Machine-learning estimates, not calculations

An iron dopant on a titanium site next to a manganese dopant on a titanium site (FeTi–MnTi) in anatase TiO2 in I41/amd was studied in estimated HSE, where its Eb (neutral defects, energy released on pairing) equals 0.16 eV.
Within ML-HSE, In on Sn's site next to Y on Sn's site in rutile SnO2 in P42/mnm is found to have an Eb (In_{Sn}^{0} + Y_{Sn}^{+} ⇌ (In_{Sn}–Y_{Sn})^{+}, energy released on pairing) of 0.74 eV.
A phosphorus dopant on a zinc site next to cobalt at an interstitial site (P_{Zn}–Co_{i}) in zinc-blende ZnSe was studied in ML-HSE (remark: shallow levels aren't counted), where its trap level Et − Ev (+/0) equals 1.23 eV.
Within estimated HSE, an aluminum dopant on a zinc site next to a chlorine dopant on a tellurium site (AlZn–ClTe) in cubic ZnTe is found to have an Eb (neutral defects, energy released on pairing) of 1.71 eV.
A beryllium dopant on a gallium site next to a zirconium dopant on a gallium site (BeGa–ZrGa) in wurtzite GaN in P63mc was studied in ML-HSE, where its Eb (neutral defects, energy released on pairing) equals 3.39 eV.
Within estimated HSE, phosphorus on a lattice site next to selenium on a lattice site (PGe–SeGe) in diamond-cubic Ge is found to have an Eb (Fermi level in the middle of the gap, energy released on pairing) of -0.28 eV.
An oxygen monovacancy next to copper at an interstitial site (V_{O}–Cu_{i}) in m-HfO2 was studied in estimated HSE, where its Eb (Fermi level at the conduction band minimum, energy released on pairing) equals 1.47 eV.
A sodium dopant on an indium site next to a zinc dopant on a gallium site (NaIn–ZnGa) in CuAu-type In0.5Ga0.5As (ordered mixed crystal) was studied in surrogate HSE, where its Eb (Na_{In}^{-} + Zn_{Ga}^{-} ⇌ (Na_{In}–Zn_{Ga})^{2-}, energy released on pairing) equals -0.18 eV.
A carbon dopant on an indium site next to a tungsten dopant on an indium site (CIn–WIn) in zinc-blende InP in F-43m was studied in surrogate HSE, where its Eb (C_{In}^{+} + W_{In}^{+} ⇌ (C_{In}–W_{In})^{2+}, energy released on pairing) equals 0.3 eV.
A phosphorus dopant on a silicon site next to lithium at an interstitial site (P_{Si}–Li_{i}) in α-quartz SiO2 was studied in ML-HSE, where its Eb (neutral defects, energy released on pairing) equals 3.88 eV.
N on O's site next to Sr on Al's site in theta-Al2O3 in C2/m was studied in estimated HSE, where its Eb (Fermi level at the conduction band minimum, energy released on pairing) equals -1.01 eV.
Ga on C's site next to N on C's site in 3C-SiC in F-43m was studied in surrogate HSE, where its Eb (Ga_{C}^{0} + N_{C}^{+} ⇌ (Ga_{C}–N_{C})^{+}, energy released on pairing) equals 0.36 eV.
Within ML-HSE, a nitrogen dopant on an arsenic site next to hydrogen at an interstitial site (N_{As}–H_{i}) in cubic BAs in F-43m (remark: shallow levels aren't counted) is found to have a trap level Et − Ev (0/-) of 1.17 eV.
Within surrogate HSE, a rhenium dopant on a zirconium site next to a tellurium dopant on an oxygen site (ReZr–TeO) in ordered Hf0.5Zr0.5O2 in Pc (ordered mixed crystal) is found to have an Eb (neutral defects, energy released on pairing) of 0.86 eV.
A fluorine dopant on an arsenic site next to a gallium-on-arsenic antisite defect (FAs–GaAs) in cubic GaAs was studied in ML-HSE (remark: shallow levels aren't counted), where its trap depth Ec − Et (+/0) equals 1.11 eV.
A beryllium dopant on an aluminum site next to an iron dopant on an aluminum site (BeAl–FeAl) in wurtzite AlN was studied in ML-HSE (remark: shallow levels aren't counted), where its trap level Et − Ev (-/2-) equals 3.94 eV.
A titanium dopant on a tin site next to hydrogen at an interstitial site (Ti_{Sn}–H_{i}) in α-SnO in P4/nmm was studied in ML-predicted HSE, where its Eb (Ti_{Sn}^{0} + H_{i}^{+} ⇌ (Ti_{Sn}–H_{i})^{+}, energy released on pairing) equals 0.13 eV.
A boron dopant on a silicon site next to an oxygen dopant on a silicon site (BSi–OSi) in zinc-blende Si0.5Ge0.5 (ordered mixed crystal) was studied in ML-predicted HSE, where its Eb (B_{Si}^{-} + O_{Si}^{0} ⇌ (B_{Si}–O_{Si})^{-}, energy released on pairing) equals 0.17 eV.
A potassium dopant on an indium site next to a lithium dopant on a zinc site (KIn–LiZn) in InGaZnO4 in P2/m (ordered mixed crystal) was studied in ML-predicted HSE, where its Eb (neutral defects, energy released on pairing) equals 0.75 eV.
Arsenic diffusing interstitially in Cu2O in Pn-3m (cuprite, net charge +5) was studied in ML-predicted r²SCAN, where its migration barrier equals 1.24 eV.
Tin diffusing interstitially in GaP in F-43m (zinc-blende, net charge +4) was studied in ML-estimated HSE, where its migration barrier equals 2.23 eV.
Within ML-estimated HSE, an iron dopant on a silicon site next to oxygen at an interstitial site (Fe_{Si}–O_{i}) in beta-Si3N4 is found to have an Eb (Fermi level at the conduction band minimum, energy released on pairing) of -1.26 eV.
Within ML-HSE, Cu on Ga's site next to Si on O's site in beta-Ga2O3 in C2/m is found to have an Eb (Fermi level at the host's own trapped hole's level, energy released on pairing) of 4.02 eV.
Within ML-HSE, B on Mg's site next to interstitial Na in MgO in Fm-3m is found to have an Eb (Fermi level in the middle of the gap, energy released on pairing) of 0.24 eV.
Interstitial Cu next to interstitial Na in C in Fd-3m was studied in ML-predicted HSE (remark: shallow levels aren't counted), where its trap level Et − Ev (+/0) equals 3.07 eV.
Within surrogate HSE, an iron dopant on an indium site next to a tellurium dopant on an oxygen site (FeIn–TeO) in bixbyite In2O3 is found to have an Eb (Fe_{In}^{0} + Te_{O}^{0} ⇌ (Fe_{In}–Te_{O})^{0}, energy released on pairing) of 0.62 eV.
Within ML-predicted HSE, gold on a lattice site next to nickel at an interstitial site (Au_{Si}–Ni_{i}) in diamond cubic Si is found to have an Eb (Au_{Si}^{0} + Ni_{i}^{0} ⇌ (Au_{Si}–Ni_{i})^{0}, energy released on pairing) of 0.64 eV.
Migration of the Te_{Co}–V_{Co} pair in Co in P63/mmc (hcp) was studied in ML-estimated r²SCAN, where its migration barrier equals 0.97 eV.
Silver diffusing interstitially in GeO2 in P3121 (α-quartz, net charge 0) was studied in surrogate r²SCAN, where its migration barrier equals 0.21 eV.
A magnesium dopant on a silicon site next to vanadium at an interstitial site in zircon-type HfSiO4 was studied in ML-estimated HSE, where its Eb (Mg_{Si}^{-} + vanadium_{i}^{3+} ⇌ (Mg_{Si}–vanadium_{i})^{2+}, energy released on pairing) equals 2.38 eV.
Migration of the Sr_{Y}–V_{Y} pair in Y2O3 in Ia-3 (bixbyite, net charge -4) was studied in ML-r²SCAN, where its migration barrier equals 2.68 eV.
Chromium diffusing interstitially in CdTe in F-43m (zinc-blende, doubly positive) was studied in estimated r²SCAN, where its migration barrier equals 0.7 eV.